Machine-learning estimates, not calculations

Formula & Space group & Case & Theory & Remark & Result \\
\hline
polar orthorhombic hafnium dioxide & Pca2₁, orthorhombic & defect pair of a tungsten-for-hafnium substitution and a titanium-for-hafnium substitution & ML-predicted HSE & shallow levels aren't counted & trap level Et − Ev (5-/6-) 5.78 eV \\
wurtzite aluminum nitride & P6₃mc, hexagonal & defect pair of a hydrogen interstitial and an arsenic-for-nitrogen substitution & ML-HSE & - & pairing energy (EF at the VBM, positive means attraction) -0.92 eV \\